These calculated values have been blurred a little, so none is exact

At the approximate HSE06 hybrid DFT level, a Zr–Zr defect pair (Zr_Y–Zr_Y) in cubic Y2O3 (Ia-3) shows an E_bind for (Zr_Y-Zr_Y)′ from Zr_Y′ + Zr_Y^{×} (> 0 is attractive) of -0.07 eV.
According to approximate HSE06 hybrid DFT, a F–La defect pair (F_O–La_Hf) in o-HfO2 (Pca21) has a trap level E_t − E_v (+/0) of 0.54 eV.
At the approximate HSE06 hybrid DFT level, a B–F defect pair (B_Ge–F_i) in diamond-cubic Ge (Fd-3m) shows an E_bind for (B_Ge-F_i)′′ from B_Ge′ + F_i′ (> 0 is attractive) of -0.2 eV.
According to approximate HSE06 hybrid DFT, a Ge–Ti defect pair (Ge_Al–Ti_Al) in 2H-AlN has an E_bind for (Ge_Al-Ti_Al)^{•} from Ge_Al^{•} + Ti_Al^{×} (> 0 is attractive) of -0.08 eV.
At the approximate HSE06 hybrid DFT level, a Ga–Ga defect pair (Ga_Mg–Ga_Mg) in rock-salt MgO shows an E_bind for (Ga_Mg-Ga_Mg)^{×} from Ga_Mg′ + Ga_Mg^{•} (> 0 is attractive) of 0.33 eV.
At the approximate HSE06 hybrid DFT level, a F–P defect pair (F_O–P_Si) in HfSiO4 (I41/amd) (remark: some electrons of F_O–P_Si(-6) may be the host's own; F_O–P_Si(-6) may not be converged; the host may rearrange around F_O–P_Si(-6)) shows a trap level E_t − E_v (4-/6-) of 7.24 eV.
According to approximate HSE06 hybrid DFT, C on O's site next to N on O's site in monoclinic ZrO2 (P21/c) (remark: a level of C_O–N_O may be missing) has a trap level E_t − E_v (5+/3+) of 2.36 eV.
At the approximate HSE06 hybrid DFT level, a Si–Zn defect pair (Si_In–Zn_In) in bixbyite In2O3 shows an E_bind for n-type limit, E_F = E_c (> 0 is attractive) of 0.95 eV.
According to approximate HSE06 hybrid DFT, a Be–Mg defect pair (Be_C–Mg_C) in cubic diamond (C) has a trap level E_t − E_v (+/0) of 0.11 eV.
At the approximate HSE06 hybrid DFT level, N on O's site next to a vacancy of O in hexagonal La2O3 (P-3m1) (remark: a level of N_O–v_O may be missing) shows a trap level E_t − E_v (0/-) of 4.36 eV.
At the approximate HSE06 hybrid DFT level, a Mg–Zn defect pair (Mg_In–Zn_In) in zinc-blende InP (F-43m) shows a trap depth E_c − E_t (0/2-) of 1.23 eV.
At the approximate r2SCAN meta-GGA level, Ag migration by the interstitial mechanism in Si3N4 (P63/m) (β-phase, charge 0, unpaired electrons: 1) shows a migration barrier along [0 0 1] of 0.21 eV.
According to approximate HSE06 hybrid DFT, N on O's site next to Sn on Ga's site in beta-Ga2O3 (C2/m) has a trap level E_t − E_v (+/0) of 1.16 eV.
According to approximate HSE06 hybrid DFT, an Al–Ge defect pair (Al_Ga–Ge_Ga) in wurtzite GaN (P63mc) has an E_bind for n-type limit, E_F = E_c (> 0 is attractive) of -0.05 eV.
According to approximate HSE06 hybrid DFT, F on S's site next to Se on S's site in 2H-MoS2 (P63/mmc) (remark: F_S–Se_S(0) has its parts in two layers) has an E_bind for neutral pair from neutral constituents (> 0 is attractive) of 0.49 eV.
According to approximate HSE06 hybrid DFT, a vacancy on the Si sublattice (V_Si) in alpha-quartz SiO2 (remark: the host may rearrange around v_Si(-2); v_Si(-3) may not be converged) has a trap level E_t − E_v (2-/3-) of 4.99 eV.